Machine-learning estimates, not calculations

Task: estimate the ML-HSE06 result for Se on Si's site next to interstitial Mn in silicon.
Answer: binding energy with the Fermi level at mid-gap 0.81 eV

Task: estimate the ML-HSE06 result for the H_i defect and one Na atom in an interstitial position side by side in germanium.
Answer: complex binding energy, H_i(-1) + Na_i(+1) → H_i–Na_i(0) 0.84 eV

Task: estimate the estimated HSE06 result for the Hf_Ga-Be_i complex in wurtzite GaN.
Answer: binding energy (positive if they attract) (Hf_Ga(+1) + Be_i(+2) → Hf_Ga–Be_i(+3)) -0.89 eV

Q: What does estimated HSE06 give for an empty F lattice site adjacent to Te at a site normally held by F in fluorite CaF2?
A: The energy lowering upon pairing, Te_F(+2) + v_F(+1) → Te_F–v_F(+3) is 0.36 eV.

Q: What does ML-predicted r2SCAN give for vanadium migration by the interstitial mechanism in ZnS (space group F-43m) (zinc-blende, charge +1)?
A: The migration barrier is 1.02 eV.

Task: estimate the estimated HSE06 result for a nearest-neighbor pair of an oxygen vacancy and substitutional scandium on the silicon sublattice in sinoite (Si2N2O).
Answer: binding energy (positive if they attract) (between neutral defects) 2.27 eV

Task: estimate the surrogate HSE06 result for a vacancy on the Si sublattice next to the F interstitial in α-quartz SiO2.
Answer: binding energy (positive if they attract) (between neutral defects) 2.23 eV

Q: What does ML-estimated HSE06 give for a nearest-neighbor pair of a V_Zr vacancy and copper at a zirconium site in HfZrO4 (space group Pc) (an ordered alloy)?
A: The complex binding energy for total charge -5 is 0.36 eV.

Task: estimate the estimated HSE06 result for Sb on Mo's site next to interstitial Cu in molybdenite (MoS2) (space group P63/mmc).
Answer: stabilization energy of the pair in Sb_Mo(-1) + Cu_i(+1) → Sb_Mo–Cu_i(0) 0.53 eV

Q: What does surrogate DFT-HSE06 give for interstitial Cu next to interstitial vanadium (V, which isn't a vacancy) in HfSiO4 (space group I41/amd)?
A: The binding energy (positive if they attract) (Cu_i(-1) + vanadium_i(0) → Cu_i–vanadium_i(-1)) is 1.47 eV.

Q: What does estimated r2SCAN give for interstitial P diffusion in BeO (space group P63mc) (wurtzite, charge -1)?
A: The migration energy is 1.62 eV.

Q: What does estimated HSE06 give for Ta at a W site next to a Ti_W substitution in tungstenite (WS2) (space group P63/mmc)?
A: The binding energy for all-neutral constituents is -0.05 eV.

Q: What does surrogate HSE06 give for a vacancy on the C site next to an extra, interstitial F atom in 4H-SiC?
A: The binding energy of the pair in charge state +1 is 2.82 eV.

Q: What does surrogate HSE06 give for interstitial Li immediately neighbouring Mo at a site normally held by Zr in monoclinic ZrO2 (space group P21/c) (remark: shallow levels aren't counted)?
A: The ε(+3/+2) referenced to the valence band edge is 2.59 eV.

Q: What does estimated r2SCAN give for diffusing Ag interstitials, q = 0 in ZrSiO4 (zircon-type)?
A: The rate-limiting migration barrier is 0.06 eV.

Q: What does estimated HSE06 give for a nearest-neighbor pair of a vacant As site and Se in place of one As atom in zinc-blende GaAs (space group F-43m)?
A: The binding energy of the neutral pair is 1.3 eV.

Q: What does surrogate r2SCAN give for interstitial Al [+3] in SiGe (space group F-43m) (ordered zinc-blende)?
A: The rate-limiting migration barrier is 0.92 eV.

Task: estimate the ML-predicted HSE06 result for carbon replacing an oxygen atom paired with iron substituting for yttrium in bixbyite Y2O3.
Answer: binding energy with the Fermi level at the conduction band's bottom -0.24 eV

Q: What does estimated HSE06 give for a single Nb atom replacing Al immediately neighbouring substitutional N on the O site in rhombohedral LaAlO3 (remark: shallow levels aren't counted)?
A: The position of the +3/+2 level above the VBM is 0.98 eV.

Q: What does ML-predicted r2SCAN give for S hopping via vacancies in NiSi2 (space group Fm-3m) (fluorite-type, on Si's site, paired with a vacancy of Si)?
A: The kinetic barrier to long-range diffusion is 1.51 eV.

Task: estimate the surrogate HSE06 result for Te migration by the vacancy mechanism in TiO2 (space group I41/amd) (anatase, on O's site, paired with a vacancy of O, charge 0).
Answer: energy barrier for diffusion (excluding formation) 3.12 eV

Task: estimate the estimated HSE06 result for the Fe_Al-Mg_Al complex in wurtzite AlN (remark: shallow levels aren't counted).
Answer: transition level above valence band (0/-1) 1.09 eV

Task: estimate the surrogate HSE06 result for Be on In's site next to interstitial N in crystalline InGaZnO4, with Ga and Zn ordered in rows (remark: shallow levels aren't counted).
Answer: E(+2/+1) − E_VBM 0.83 eV

Task: estimate the ML-predicted r2SCAN result for Ga(i) in the +1 charge state in ZnTe (space group F-43m) (zinc-blende).
Answer: migration barrier 0.97 eV

Q: What does estimated HSE06 give for Be on Hf's site next to Cd on Hf's site in HfO2 (space group Pca21)?
A: The binding energy for E_F pinned at the conduction band's bottom is -0.3 eV.

Task: estimate the estimated HSE06 result for a single Cu interstitial immediately neighbouring an extra O atom between lattice sites in hexagonal La2O3.
Answer: binding energy for E_F pinned at mid-gap 0.68 eV

Q: What does ML-HSE06 give for Ti on B's site next to interstitial C in bulk hexagonal BN (remark: shallow levels aren't counted)?
A: The transition level above valence band (-1/-2) is 5.39 eV.

Q: What does surrogate HSE06 give for the nearest-neighbour configuration of the Cl-on-As substitution and La occupying one Ga site in CuAu-I ordered InGaAs2 (space group P-4m2) (an ordered alloy)?
A: The neutral complex dissociation energy is 0.65 eV.

Task: estimate the ML-HSE06 result for B on Al's site next to interstitial Be in α-Al2O3 (remark: shallow levels aren't counted).
Answer: position of the 0/-1 level above the VBM 7.18 eV

Q: What does ML-HSE06 give for the Cl_O-V_O pair in bixbyite Sc2O3 (remark: shallow levels aren't counted)?
A: The thermodynamic -1/-2 level above the valence band is 5.68 eV.

Task: estimate the estimated r2SCAN result for interstitial Ge atoms, q = +4 in In2O3 (space group Ia-3) (bixbyite).
Answer: long-range migration barrier 1.5 eV

Task: estimate the ML-predicted HSE06 result for substitutional Be on the Sn site in the first coordination shell of the Y-on-Sn substitution in rutile SnO2 (space group P42/mnm) (remark: shallow levels aren't counted).
Answer: transition level above valence band (+1/0) 0.6 eV